Machine-learning estimates for known or invented materials (not first-principles results)

ML-r²SCAN run on amorphous Si93Ti7 oxynitride with 14% N (remark: a learned potential made the glass) finished: formation energy = -2.61 eV per atom
ML-HSE06+D3 run on pyrite-type RuSe2 finished: formation energy = -0.58 eV per atom
ML-r2SCAN with HSE06's shift run on amorphous HfZrON (20.3 at.% Hf, 14.7 at.% Zr, 55.3 at.% O and 9.8 at.% N) (remark: a learned potential made the glass; this method failed a lab check) finished: estimated Tauc bandgap E_g = 3.91 eV
ML-r2SCAN+rVV10 run on Cs4BeSbAs (P21/m, No. 11), temperature: 300 finished: average LTC at 300 K excluding isotope scattering, from r2SCAN Boltzmann transport calculations = 0.42 W/(m·K)
ML-r²SCAN run on W2NiPt3 (Pmmm, No. 47), (010) surface finished: electron work function = 5.18 eV
ML-r²SCAN run on Zr2NiRh (Pmn21, No. 31) finished: bulk modulus = 153 GPa
ML-HSE06 with spin–orbit coupling run on In0.125Ga0.875As0.8125P0.1875/In0.5Al0.5As0.125P0.875 heterojunction, (110) orientation, at the in-plane lattice constant of Si0.125Ge0.875 (remark: this method failed a lab check) finished: valence band offset of In0.125Ga0.875As0.8125P0.1875 with respect to In0.5Al0.5As0.125P0.875 = 0.60 eV
ML-HSE run on TiFeS2 (P-6, No. 174) finished: formation energy = -1.13 eV per atom
ML-r2SCAN+rVV10 run on bilayer Al2O5 (remark: this method failed a lab check) finished: work of adhesion = 0.446 J/m²
ML-r2SCAN+U run on 3R-CuCrO2 (remark: without LO-TO splitting) finished: highest Γ-point phonon frequency = 716 1/cm
ML-r²SCAN run on ZrCr2 contact on SiGe(110) finished: interface energy E_int = -0.20 J/m²
ML-r2SCAN+D3 run on amorphous Al24Te48Se28 (remark: a learned potential made the glass) finished: estimated band gap excluding tail states = 1.21 eV
ML-HSE run on InNi10RuS11 (C2) finished: estimated VBM–CBM gap = 0.09 eV
ML-r2SCAN+rVV10 run on VSi2(0001) (C40 structure)–Bi(0001) interface (remark: this method failed a lab check) finished: interfacial work of separation = 0.94 J/m²
ML-HSE06 with spin–orbit coupling run on In0.0625Ga0.9375P/In0.5Al0.5As0.5P0.5 heterojunction, (001) orientation, at the in-plane lattice constant of Hg0.0625Cd0.9375S (remark: this method failed a lab check) finished: conduction band offset of In0.5Al0.5As0.5P0.5 with respect to In0.0625Ga0.9375P = 0.30 eV
ML-r2SCAN+rVV10 with HSE06 band edges run on Ta(110) on In2O3(11−20) (corundum structure) finished: n-type Schottky barrier = -0.71 eV